Approximate values: calculated results with some random noise added.

Going by approximate PBE0, the transition level above valence band (+1/0) for a Ti dopant on a Mg site adjacent to an O-site vacancy (Ti_Mg–V_O) in magnesium oxide should be about 4.47 eV.
Approximate r²SCAN with HSE06 band edges predicts the electron barrier for a PdSi/ZnS(001) Schottky junction (remark: this method failed a lab check: a barrier's change between two contacts on one III–V crystal; this method failed a lab check: a barrier's change between two nitrides or other such compounds on Si or Ge) to be about 1.45 eV.
The approximate r²SCAN+rVV10 with HSE06 band edges number for the conduction offset (film less substrate) of SnO(001) grown on rhombohedral MoS₂(0001) is -0.75 eV.
Evaluating the migration barrier (along [0 0 1]) for Ta hopping between interstitial positions in corundum alumina (doubly positive, unpaired electrons: 1) with approximate r²SCAN gives about 2.87 eV.
The shift of the band offsets (Al0.25Ga0.75As less GaAs) that approximate r²SCAN assigns to Fe in place of Al or Ga at the interface of Al0.25Ga0.75As on GaAs(001) (1.56×10¹⁴ per cm²) is 0.04 eV.
This section concerns an InGaAs₂ channel with a Ga₂Zr₂O₇ dielectric (remark: a learned potential made the glass; this method failed its lab check), whose electron barrier in approximate r²SCAN with hybrid band edges is 2.37 eV.
